Surrogate-model predictions

compound  system  method  remark  ε(+/0) − Ev [eV]
4H-CSi  nitrogen in an interstitial position paired with lithium in an interstitial position (N_i–Li_i)  estimated HSE06  shallow levels aren't counted  1.08